Rough figures, taken from calculations and perturbed at random.

In this work, the impurity segregation energy from the bulk for Ga for Ge in plane 5 (site 3, with 1 Ge and 3 Si as neighbours) at a contact of amorphous Ti0.50(Si,Ge)0.50 on Si0.5Ge0.5, sample 13 at the approximate HSE06 + SOC level is -0.12 eV.
If you need the pairing energy (Ta<sub>Hf</sub><sup>-</sup> + N<sub>i</sub><sup>3-</sup> -> (Ta<sub>Hf</sub>-N<sub>i</sub>)<sup>4-</sup>, positive if bound) for the complex formed by a tantalum atom occupying a hafnium lattice site and an interstitial nitrogen atom in baddeleyite-type HfO<sub>2</sub> (remark: Ta_Hf–N_i can rearrange into a lower defect; N_i(-3) can rearrange into a lower defect; the host may rearrange around N_i(-3); N_i can rearrange into a lower defect), approximate PBE0 gives about 0.27 eV.
Property: unrelaxed work of adhesion; system: ZrS<sub>3</sub> monolayer/Td-WTe<sub>2</sub>; approximate r2SCAN+rVV10 value: 0.34 J/m^2.
Checked the approximate HSE06 + SOC VBM of Al<sub>0.125</sub>Ga<sub>0.875</sub>Sb relative to In<sub>0.8125</sub>Al<sub>0.1875</sub>As for the Al<sub>x</sub>Ga<sub>1−x</sub>Sb (x = 0.125)/In<sub>x</sub>Al<sub>1−x</sub>As (x = 0.8125) heterojunction on InAs(001) and got about 0.78 eV.
